Learned estimates of DFT results (not simulated directly)

We ran ML-HSE06 on CsCdCl3 (Pm-3m) and found that its reflectance below the gap is 0.078. When CdSc2TiO6 (R3) is calculated with ML-r²SCAN, the reflectance below the gap is 0.143. We ran ML-HSE06 on Ba3In2(AsO4)4 (P21/c) and found that its reflectance below the gap is 0.071. When Ca2CoAsO6 (P21/c) is calculated with ML-HSE06, the reflectance below the gap is 0.137. When ErY2O4Br (P4/mmm) is calculated with ML-r²SCAN, the reflectance below the gap is 0.107. We ran ML-HSE06 on As2WO4(TeO3)2 (C2/c) and found that its reflectance below the gap is 0.112. When Y3CuHg2F15 (P-1) is calculated with ML-HSE06, the reflectance below the gap is 0.0460. When BaLa2Cr2O7 (I4/mmm) is calculated with ML-HSE06, the reflectance below the gap is 0.135. We ran ML-HSE06 on NbGaSiW2O10 (P21/c) and found that its reflectance below the gap is 0.179. When NiMo3F20 (P-1) is calculated with ML-r2SCAN+U+rVV10 and HSE06, the reflectance below the gap is 0.0478. We ran ML-HSE06 on Y2RuPtSb2 (I-42d) and found that its reflectance below the gap is 0.345. When YBi2O4Br (P4/mmm) is calculated with ML-r²SCAN, the reflectance below the gap is 0.156. When Sr2YSbO6 (P21/c) is calculated with ML-HSE06, the reflectance below the gap is 0.095. When Ba3Na2Ag4Ge3Te12 (P3m1) is calculated with ML-r²SCAN, the reflectance below the gap is 0.246. We ran ML-HSE06 on Cd2NiTeO6 (C2/m) and found that its reflectance below the gap is 0.119.